Surrogate-model predictions

estimated r2SCAN+rVV10 gives an orthorhombic Fe₃Al₂Si₄(010)/monoclinic SrBi₂O₄(100) junction (remark: this method failed a lab check: work of separation) a work of separation of 1.14 J/m².

estimated r2SCAN+rVV10 gives Pm-3n Nb3Sn(110) on R-3m RbHoSe2(10-14) (remark: this method failed a lab check: work of separation) a work of separation of 1.4 J/m².